Predictions of a model fitted to DFT for materials that may not exist.

ML-optB86b-vdW run on Sm3In2Ga3Se6S10 (C2) (remark: 4f levels left out) finished: predicted band-gap energy = 1.2 eV
ML-r²SCANh run on C8H8N18O8 (P1) finished: electronic contribution to the dielectric constant = 2.9
ML-HSE06+SOC run on GaAs0.125Sb0.875/Zn0.5625Cd0.4375S heterojunction, coherently strained to (110)-oriented GaAs (remark: this method failed a lab check) finished: conduction band offset (second layer relative to the first layer) = -0.1 eV
ML-DFT (r2SCAN) run on a-Co80Si16Ta4 (remark: a learned potential made the glass) finished: density = 8.8 g cm⁻³
ML-DFT (r2SCAN) run on largely disordered CdW/amorphous HfO2 stack (remark: a learned potential made the glass) finished: unrelaxed work of adhesion = 1.7 J m-2
ML-r²SCAN+rVV10 with HSE06 band edges run on monolayer SnS2 on ZrSiTe (remark: this method failed a lab check) finished: E_c − E_F at the interface = 0.3 eV
ML-DFT (r2SCAN) run on GaInS3 (Pnma) finished: static relative permittivity = 10
ML-DFT (r2SCAN) run on amorphous Zr73Ga22N5 (remark: a learned potential made the glass) finished: density = 6.5 g cm⁻³
ML-r²SCAN+rVV10 and HSE06 run on C6H4Cl2N2MgO (P2/c) finished: static relative permittivity = 4.2
ML-DFT (r2SCAN) run on non-crystalline Ge18Sb25Te57 (remark: a learned potential made the glass) finished: static dielectric constant = 41
ML-DFT (r2SCAN) run on Mo impurity in Pd at T = 550 K finished: grain boundary segregation free energy = -0.2 eV
ML-HSE06+SOC run on Si0.03125Ge0.96875/Ge heterojunction, coherently strained to (001)-oriented Si0.25Ge0.75 (remark: this method failed a lab check) finished: conduction band offset (second layer relative to the first layer) = 0.0 eV
ML-HSE06 on a learned potential's paths run on YCrTeO6 (P-31c), Y migration by the vacancy mechanism, charge: 3, path: the easiest finished: migration barrier E_m = 3.6 eV
ML-r²SCAN+U run on Na3Y3Mn2BeBr18 (P42nm) finished: average electron effective mass = 6 m_e
ML-r²SCAN+rVV10 run on RuOSe (Pnma) finished: predicted band-gap energy = 0.2 eV
ML-HSE06+SOC run on GaSb/Hg0.125Cd0.3125Mg0.5625Se heterojunction, coherently strained to (001)-oriented InP (remark: this method failed a lab check) finished: conduction band offset (second layer relative to the first layer) = -0.5 eV
ML-DFT (r2SCAN) run on VNi2/GaSb(100) interface finished: energy per unit interface area = 0.8 J m-2
ML-DFT (r2SCAN) run on NaLuZn6S8 (P-3m1), temperature: 300 finished: Tr(κ_L)/3 of the isotopically pure material at 300 K (BTE, r2SCAN functional) = 7 W/mK
ML-r²SCAN+rVV10 with HSE06 band edges run on cubic Pt(100)/tetragonal ScVO4(101) Schottky contact (remark: this method failed a lab check) finished: E_c − E_F at the interface = 1.1 eV
ML-DFT (r2SCAN) run on potassium tetraamidozincate (P-1) finished: enthalpy of formation = -0.4 eV per atom
ML-r²SCAN+rVV10 run on tetragonal Nb5Te4(100)/cubic GeTe(110) (remark: this method failed a lab check) finished: work of interfacial separation = 0.3 J m-2
ML-DFT (r2SCAN) run on Bi2Hf35Ti11O96 (Cm) finished: average electron effective mass = 6 m_e
ML-r²SCAN+rVV10 run on monolayer PtSe2 on VSe2 finished: rigid work of separation = 0.3 J m-2
ML-DFT (r2SCAN) run on LiTb3Y2 (P2_1) (remark: 4f levels left out) finished: predicted band-gap energy = 0.0 eV
ML-DFT (r2SCAN) run on non-crystalline Sb55Sn18Te27 (remark: a learned potential made the glass) finished: static dielectric constant = 42
ML-r²SCAN with HSE06 band edges run on Cr2Sb2O11 (R32), interstitial Sb, in the growth that favours it most (remark: further charges may be stable) finished: ΔH_f (E_F = E_VBM + E_g/2) = 0.9 eV
ML-DFT (r2SCAN) run on RhMg/amorphous ZrO2 stack (remark: a learned potential made the glass) finished: unrelaxed work of adhesion = 2.5 J m-2
an ML model of the study of a defect (r²SCAN, against HSE06's band edges) run on Pb3ZrO8 (P-1), hydrogen interstitial (remark: further charges may be stable) finished: energy of formation of the defect with the Fermi energy at the gap centre, in the growth limit that favours it = -0.5 eV
ML-DFT (r2SCAN) run on Cu3Ru/amorphous HfSiO4 stack, interfacial oxygen 4.5 nm⁻² (remark: a learned potential made the glass; this method failed a lab check) finished: eWF = 5.4 eV
ML-DFT (r2SCAN) run on Ba2Si5N8 (P2_1) finished: predicted band-gap energy = 3.4 eV
ML-DFT (r2SCAN) run on MgNi5 (C2/m) finished: enthalpy of formation = 0.0 eV per atom
ML-r²SCAN+rVV10 run on (10-10)-oriented Hf3Ta4Al6Ir3 surface (P6_3/mcm) finished: E_surf = 2.4 J m-2